Learned estimates of DFT results for known or invented materials (not simulated directly)

formula  symmetry  system  theory  remark  E(+1/0) - E$_{VBM}$ [eV]
Mg2SiO4  Pnma  interstitial Si  ML-r2SCAN with HSE06 band edges  further charges may be stable  5.13
monoclinic SrDyF$_5$  C2/c, monoclinic  V$_\text{F}$ defect  ML-DD-RSH-CAM  further charges may be stable; 4f levels left out  8.97
monoclinic LaBiPdS$_5$  P2$_1$/c, monoclinic  vanadium substituting for palladium  ML-r2SCAN with HSE06 band edges  further charges may be stable  0.86
monoclinic Y$_2$TaIn$_2$MoO$_{10}$  C2/m, monoclinic  Nb$_\text{Y}$ defect  ML-r2SCAN with HSE06 band edges  further charges may be stable  1.82
CaYCuTeSe2  Cmcm  Li on Ca's site  ML-HSE06  further charges may be stable  0.01
YSF  P4/nmm  I on S's site  ML-r2SCAN with HSE06 band edges  further charges may be stable  2.29
tetragonal Sr$_2$TiO$_4$  I4/mmm, tetragonal  Li$_\text{Sr}$ defect  ML-HSE06  further charges may be stable  0.56
rhombohedral Ba$_2$Mg(BO$_3$)$_2$  R$\bar{3}$m, rhombohedral  Cl$_\text{O}$ defect  ML-HSE06  further charges may be stable  4.55
orthorhombic TlAgTe  Pnma, orthorhombic  Se$_\text{Te}$ defect  ML-HSE06  further charges may be stable  0.01
trigonal Rb$_2$GeF$_6$  P$\bar{3}$m1, trigonal  Sb$_\text{Ge}$ defect  ML-HSE06  further charges may be stable  5.74
monoclinic MgLuF$_5$  C2/c, monoclinic  Mg$_\text{i}$ defect  ML-r2SCAN with HSE06 band edges  further charges may be stable  8.20
cubic ordered In$_{0.25}$Al$_{0.75}$N  P$\bar{4}$3m, cubic  H$_\text{i}$ defect  ML-DD-RSH-CAM  further charges may be stable  3.82